Estimated by a model fitted to DFT

ML-predicted r2SCAN+rVV10 gives Im-3m Mo(110) on C2/c NdNbO4(22-1) (remark: this method failed a lab check: work of separation) a work of separation of 1.82 J/m².